Every entry in this file is a machine-learned estimate of what the listed functional would return, not a calculated or measured result. Some random noise has been added.

For the Be-on-Si substitution at the interface of Si(001) with an overlayer of YNi (remark: an idealized interface), we find the ML-estimated r²SCAN segregation energy per dopant atom to be -2.0 eV.
The ML-estimated r²SCAN number for the segregation energy (final minus initial energy as the dopant leaves the semiconductor interior for the best interface site) of an interstitial Cr atom at the interface of Gd on SiGe(001) (remark: an idealized interface) is about -3.8 eV.
Checked the ML-estimated r²SCAN segregation energy (best interface site versus semiconductor bulk, negative values favour pile-up) for an interstitial Pt atom at the Ge(001) face beneath a layer of VSi2 (remark: an idealized interface) and got -3.0 eV.
Turning to the C_Si substitutional defect at the SiGe(001) face beneath a layer of La5Si3 (relaxed from COD 1531377) (remark: an idealized interface), the ML-estimated r²SCAN interfacial segregation energy (energy at the preferred interface site, taking the semiconductor interior as zero) amounts to about -1.6 eV.
ML-estimated r²SCAN predicts the minimum segregation energy (interface minus semiconductor interior, at the most favourable site) for Al at a site normally held by Ge at the buried interface of Li-covered Ge(111) (remark: an idealized interface) to be -0.4 eV.
For Fe at an interstitial site placed at the Pd2Ge-on-Si(111) interface (remark: an idealized interface), we find the ML-estimated r²SCAN interfacial segregation energy (energy at the preferred interface site, taking the semiconductor interior as zero) to be -1.3 eV.
In this work, the dopant segregation energy (positive if the dopant prefers the semiconductor interior to every interface site) for Al at an interstitial site located at the SiGe(001)/Hf0.7Al0.3O1.59N0.18 boundary (remark: an idealized interface; a learned potential made the glass) at the ML-estimated r²SCAN level is -3.7 eV.
For reference, the ML-estimated r²SCAN energy of segregation (dopant at the optimal interface site minus dopant in the semiconductor) for the Ru/Si(111) heterointerface hosting a substitutional Te atom (remark: an idealized interface) is -1.80 eV.
Within the ML-estimated r²SCAN approximation, the best-site segregation energy (interface minus semiconductor interior) for an extra Ag atom between lattice sites at the buried interface of Cu-covered Si(001) (remark: an idealized interface) takes the value about -2.42 eV.
For an interface between ScSi (CrB type) and Ge(110) containing Al substituting for Ge (remark: an idealized interface), we find the ML-estimated r²SCAN dopant segregation energy to be -0.6 eV.
The entry for interstitial B at the interface between ScPt3 and Ge(001) (remark: an idealized interface) records the ML-estimated r²SCAN segregation energy (negative when the best interface site is more stable than a site inside the semiconductor) as about -3.73 eV.
We consider the Bi_Si substitutional defect at the junction of TiPt3 and Si(111) (remark: an idealized interface), for which the ML-estimated r²SCAN segregation energy (negative when the best interface site is more stable than a site inside the semiconductor) is -1.8 eV.
When Ga occupying one Si site in the interfacial region of ScTaO4/Si(001) (remark: an idealized interface; a learned potential made the glass) is treated with ML-estimated r²SCAN, the dopant segregation energy (positive if the dopant prefers the semiconductor interior to every interface site) is about 0.6 eV.
ML-estimated r²SCAN | substitutional Ge at the interface of Si(001) with an overlayer of ZrW2 (relaxed from COD 1540828) (remark: an idealized interface) | dopant segregation energy (best interface site relative to the semiconductor interior, negative if the interface is preferred) | about 0.07 eV
